Machine-learning estimates, not calculations

β-gallium(III) oxide (C2/m, #12), Be–vacancy defect pair (Beᵢ–Va_O)
functional: surrogate HSE06
remark: shallow levels aren't counted
charge-state transition level (2+/0) referenced to the VBM: 3.98 eV

HfO2 (Pca21), Ca on Hf's site next to Na on Hf's site
functional: estimated HSE06
pairing energy (Fermi energy at the conduction band edge, positive if bound): -0.89 eV

4H-SiC (P63mc), O on C's site next to interstitial Mn
functional: estimated HSE06
remark: shallow levels aren't counted
charge-state transition level (1+/0) referenced to the VBM: 2.37 eV

bixbyite In2O3 (Ia-3), Zr on In's site next to interstitial K
functional: surrogate HSE06
pairing energy (Fermi energy at mid-gap, positive if bound): -0.3 eV

Si (silicon), C–vacancy defect pair (Cᵢ–Va_Si)
functional: ML-estimated HSE06
remark: shallow levels aren't counted
charge-state transition level (0/1-) referenced to the VBM: 0.93 eV

AlN (aluminum nitride), Ta hopping between interstitial positions, q=+1
functional: ML-predicted r²SCAN
migration barrier: 1.77 eV

sapphire (aluminum oxide), Cr–Li defect pair (Crᵢ–Li_Al)
functional: ML-HSE06
pairing energy ((Li_Al-Crᵢ)⁰ formed from Li_Al²⁻ + Crᵢ²⁺, positive if bound): 2.65 eV

CdTe (cadmium telluride), K–S defect pair (Kᵢ–S_Te)
functional: estimated HSE06
pairing energy ((S_Te-Kᵢ)¹⁺ formed from S_Te⁰ + Kᵢ¹⁺, positive if bound): 0.07 eV

zinc blende boron nitride, Cl–Si defect pair (Clᵢ–Si_B)
functional: surrogate HSE06
pairing energy (neutral pair from neutral constituents, positive if bound): 2.94 eV

rutile titania, vanadium hopping between interstitial positions, q=+2
functional: ML-estimated r²SCAN
migration barrier: 1.34 eV

monoclinic zirconium dioxide, O–N defect pair (Oᵢ–Nᵢ)
functional: ML-predicted HSE06
remark: shallow levels aren't counted
charge-state transition level (0/1-) referenced to the VBM: 2.45 eV

cubic Y2O3 (Ia-3), As on O's site next to Nb on Y's site
functional: ML-HSE06
pairing energy ((As_O-Nb_Y)⁰ formed from As_O¹⁻ + Nb_Y¹⁺, positive if bound): 1.27 eV

GaSb (F-43m), P migration by the interstitial mechanism, zinc-blende, charge 0
functional: surrogate r²SCAN
migration barrier: 0.52 eV

GaN (gallium(III) nitride), vacancy–P defect pair (Va_Ga–P_Ga)
functional: estimated HSE06
pairing energy ((P_Ga-Va_Ga)²⁺ formed from P_Ga²⁺ + Va_Ga⁰, positive if bound): 0.86 eV

wurtzite beryllia (P6₃mc, #186), Na–Ge defect pair (Naᵢ–Ge_Be)
functional: ML-predicted HSE06
pairing energy (neutral pair from neutral constituents, positive if bound): 1.71 eV

hafnon (hafnium orthosilicate), Te–La defect pair (Te_O–La_Hf)
functional: ML-HSE06
remark: shallow levels aren't counted
charge-state transition level (3+/2+) referenced to the VBM: 1.17 eV

C (carbon) (Fd-3m, #227), O–Ni defect pair (Oᵢ–Niᵢ)
functional: ML-HSE06
remark: shallow levels aren't counted
charge-state transition level (1-/2-) referenced to the VBM: 4.68 eV

2H-MoS2 (P63/mmc), O on S's site next to interstitial Ni
functional: ML-HSE06
pairing energy (Fermi energy at mid-gap, positive if bound): 0.15 eV

beta-silicon nitride (P6₃/m, #176), Hf–Be defect pair (Hf_Si–Be_Si)
functional: surrogate HSE06
remark: shallow levels aren't counted
charge-state transition level (0/1-) referenced to the VBM: 0.86 eV

diamond-cubic Ge (Fd-3m), Au on Ge's site next to Te on Ge's site
functional: ML-estimated HSE06
remark: shallow levels aren't counted
charge-state transition level (0/1-) referenced to the VBM: 0.64 eV